Output of a DFT surrogate for real and hypothetical materials:

Within ML-r2SCAN+rVV10, Cd2In2S5 (R3m, rhombohedral) is found to have an effective hole mass of 1.09 m₀.

Ca2Ta3WO12 (R-3m, rhombohedral) was studied in ML-r2SCAN+U, where its effective hole mass equals 10.6 m₀.

NiCaV2O7 (P1) was studied in ML-r2SCAN, where its effective hole mass equals 8.1 m₀.

Within ML-r2SCAN, Ba3CTa4O15 (Pc, monoclinic) is found to have an effective hole mass of 5.9 m₀.

Within ML-r2SCAN, Ba12Zr9Mo2O36 (P-3m1, trigonal) is found to have an effective hole mass of 3.11 m₀.

Within ML-r2SCAN+rVV10, C3H7BaS (P2_12_12_1, orthorhombic) is found to have an effective hole mass of 5.0 m₀.

Within ML-r2SCAN+rVV10, CsCrP2Se5S2 (P1, triclinic) is found to have an effective hole mass of 3.17 m₀.

gamma-Sr2GeSe4 was studied in ML-r2SCAN, where its effective hole mass equals 1.43 m₀.